Predictions of a model fitted to DFT for known or invented materials (not simulated directly):

According to ML-r2SCAN meta-GGA, monoclinic BiCuO2 (C2/m) has a Debye temperature of 192 K.
According to ML-r²SCAN+rVV10, orthorhombic Ag2IrSnTe4 (Fmm2) has an imaginary part of the interband dielectric function at 2 eV of 9.
At the ML-HSE06 hybrid DFT level, orthorhombic BrF5Mn3 (Cmmm) shows an estimated smallest direct gap of 4.4 eV.
According to ML-r2SCAN meta-GGA, monoclinic C16H18O2 (C2/c) has a c-axis hole mass mh,c of 4 m_e.
At the ML-r²SCAN+rVV10 and r²SCAN level, Sr2OS (Pmn21) shows a hole polaron coupling constant (Froehlich alpha) of 4.
According to ML-r²SCAN+rVV10, triclinic BaCl2H2Ra (P-1) (at 300 K) has a phonon frequency below which 90% of the heat is carried of 74 cm^-1.
At the ML-r2SCAN meta-GGA level, orthorhombic CuRu2TiZn (Cccm) shows a ρλ along the most favorable axis of 10 ×10⁻¹⁶ Ω m².
According to ML-r2SCAN meta-GGA, Au2ZrIn (I4/mmm) has a stiffness matrix element C13 of 120 GPa.
At the ML-r²SCAN+U level, monoclinic HfMnO4 (P21/c) (at 300 K) shows a lattice thermal conductivity along [001] of 11 W/(m K).
At the ML-r²SCAN+U level, tetragonal Fe2O8SrV2 (I41/acd) (at 300 K) shows a volumetric heat capacity at constant volume of 2.6 MJ/(m³ K).
According to ML-r2SCAN meta-GGA, hexagonal FRhSe (P63mc) has a c-axis hole mass mh,c of 0.8 m_e.
At the ML-r2SCAN meta-GGA level, tetragonal HfMg2N4Sn (I-4) shows a piezoelectric stress coefficient e33 maximized over crystal orientation of 0.8 C/m².